Read every value below as a machine-learned estimate of what the stated method would give, not as a calculation or measurement. Some random noise has been added.

In the case of the Au_i defect at the Lu/SiGe(110) interface (remark: an idealized interface), the interface segregation energy (referenced to the dopant inside the semiconductor, negative if the best interface site attracts it) from surrogate r2SCAN is about -3.5 eV.
Note that the surrogate r2SCAN+rVV10 interfacial work of separation (both surfaces relaxed, impurity retained by the one that binds it more strongly) for Ta(110) on Pd₂Si(101̄1) with 2/3 ML of H trapped beneath the film (remark: this method has passed no lab check, and failed one on pairs that react) is 2.7 J m-2.
The table lists the surrogate HSE06 E_bind for neutral pair from neutral constituents (energy cost of separating the pair) for the niobium-iron pair (Nb(Ge)–Feᵢ) in zinc-blende SiGe (F-43m, no. 216, chemically ordered alloy) as 1.9 eV.
The surrogate r2SCAN number for the segregation energy (energy change on moving the dopant from inside the semiconductor to its most stable interface site) of the Se-on-Ge substitution at the Ge(111) face beneath a layer of ZrGe₂ (remark: an idealized interface) is -3.1 eV.
Within surrogate HSE06, the binding energy of the complex (neutral defects, > 0 is attractive) for a Mn interstitial next to a Zr interstitial in diamond cubic elemental silicon (Fd-3m) comes to 1.2 eV.
The best-site segregation energy (interface minus semiconductor interior) that surrogate r2SCAN assigns to the Mn interstitial at the boundary between Si(110) and a film of AuSn (relaxed from COD 1510301) (remark: an idealized interface) is -1.3 eV.
The complex binding energy (> 0 is attractive) for neutral pair from neutral constituents for the zirconium-chlorine pair (Zr_Ge–Cl_i) in germanium (Ge), according to surrogate HSE06, is 2.1 eV.
Based on surrogate r2SCAN, the segregation energy (final minus initial energy as the dopant leaves the semiconductor interior for the best interface site) for the Hf₅Ge₃/Ge(111) interface with an interstitial Na atom (remark: an idealized interface) is estimated at -0.4 eV.
The surrogate HSE06 association energy for neutral defects (energy cost of separating the pair) for a defect pair of substitutional Li on the Ge site and substitutional vanadium on the Si site in zinc-blende SiGe (alloy with ordered site occupancy) is 3.0 eV.
The entry for the Bi(As)–Liᵢ center in B3 aluminum arsenide records the surrogate HSE06 binding energy of the complex for neutral pair from neutral constituents (energy released on pairing) as 0.4 eV.
According to surrogate HSE06, the binding energy (positive if they attract) (between neutral defects) for the Sc_i–Sc_Sn complex in rutile SnO2 (#136) equals 3.5 eV.
The surrogate HSE06 result for the binding energy (positive if they attract) (between neutral defects) of the (Cuᵢ + Taᵢ) complex in cubic Sc₂O₃ (Ia3̄) is about 0.3 eV.
